According to ML-r²SCAN+rVV10, CuScGeSe3 [Cmcm] (remark: without LO-TO splitting) has a top optical phonon of 253 cm-1.
According to ML-r²SCAN0, La$_{4}$Zr$_{3}$S$_{6}$O$_{6}$ [Cm] (remark: without LO-TO splitting) has a top optical phonon of 642 cm-1.
According to ML-r²SCAN+U, BaMoO$_{2}$F [P4/mmm] (remark: without LO-TO splitting) has a top optical phonon of 579 cm-1.
According to ML-r2SCAN, BaB2C2 [Pc] (remark: without LO-TO splitting) has a top optical phonon of 1248 cm-1.
At the ML-r2SCAN level, H$_{43}$C$_{17}$IN$_{8}$ [C2] (remark: without LO-TO splitting) shows a top optical phonon of 3360 cm-1.
At the ML-r2SCAN level, BaZnMo2O8 [P-3m1] (remark: without LO-TO splitting) shows a top optical phonon of 966 cm-1.
According to ML-r2SCAN, BaZn2As2 [P-3m1] (remark: without LO-TO splitting) has a top optical phonon of 189 cm-1.
According to ML-r²SCAN+rVV10, CsScCdBi$_{2}$Te$_{4}$S$_{2}$ [Cmcm] (remark: without LO-TO splitting) has a top optical phonon of 314 cm-1.
At the ML-r2SCAN level, Ca$_{10}$Mg$_{3}$Ti$_{6}$Co$_{2}$O$_{28}$ [P$\bar{1}$] (remark: without LO-TO splitting) shows a top optical phonon of 797 cm-1.
At the ML-r²SCAN+U level, In$_{4}$Co$_{2}$WO$_{9}$ [I4/m] (remark: without LO-TO splitting) shows a top optical phonon of 721 cm-1.
According to ML-r2SCAN, SrRh$_{2}$Se$_{4}$ [P$\bar{6}$c2] (remark: without LO-TO splitting) has a top optical phonon of 251 cm-1.
According to ML-r2SCAN, Be$_{2}$Cr$_{2}$Ni$_{2}$O [Fd$\bar{3}$m] (remark: without LO-TO splitting) has a top optical phonon of 681 cm-1.